Estimated by a model fitted to DFT

Pm-3n Mo3Si(110) on Pbam Ca2SnO4(101)
functional: estimated r2SCAN+rVV10
remark: this method failed a lab check: work of separation
work of separation: 2.6 J/m²

cubic BeSe(110) grown on orthorhombic perovskite NaMgF3(010)
functional: estimated r2SCAN+rVV10
work of separation: 0.6 J/m²

P4/mmm NbRu(101) on P63/mmc AuSn(10-11)
functional: estimated r2SCAN+rVV10
work of separation: 3.1 J/m²

R-3m Bi(0001) on Cccm SrGa2Te4(110)
functional: estimated r2SCAN+rVV10
remark: this method failed a lab check: work of separation
work of separation: 0.3 J/m²

R-3c LaCuO3(10-14) on Pna21 MgSiN2(010)
functional: estimated r2SCAN+rVV10
remark: this method failed a lab check: work of separation
work of separation: 2.2 J/m²

trigonal HfSe2(0001) grown on orthorhombic Ca3SiO(110)
functional: estimated r2SCAN+rVV10
work of separation: 0.9 J/m²

R-3m CsICl2(11-20) on C2/m In2Ge2O7(111)
functional: estimated r2SCAN+rVV10
work of separation: 0.4 J/m²

cubic LaPb3(100) grown on cubic PbTiO3(100)
functional: estimated r2SCAN+rVV10
remark: this method failed a lab check: work of separation
work of separation: 1.4 J/m²

cubic TiIr3(110) grown on fcc Cu(110)
functional: estimated r2SCAN+rVV10
work of separation: 4 J/m²

CsCl-type NdZn(110) grown on orthorhombic Ti6Ge5(110)
functional: estimated r2SCAN+rVV10
work of separation: 2.5 J/m²

L12 VRh3(111) grown on fluorite-type DyH2(111)
functional: estimated r2SCAN+rVV10
work of separation: 2.9 J/m²

CoAl(110) bonded to BaWO4(101)
functional: estimated r2SCAN+rVV10
remark: this method failed a lab check: a work of adhesion's change between two substrates
work of separation: 0.5 J/m²

Zr(0001) bonded to LiTaO3(10−10)
functional: estimated r2SCAN+rVV10
remark: this method failed a lab check: a work of adhesion's change between two substrates
work of separation: 2.3 J/m²

fcc Ac(110) grown on cubic ZrB12(100)
functional: estimated r2SCAN+rVV10
work of separation: 2.6 J/m²

monoclinic Pt3Si(110) grown on cubic Ca(100)
functional: estimated r2SCAN+rVV10
work of separation: 2.9 J/m²

C15 PrMg2(111) grown on CsCl-type NdZn(100)
functional: estimated r2SCAN+rVV10
work of separation: 2.1 J/m²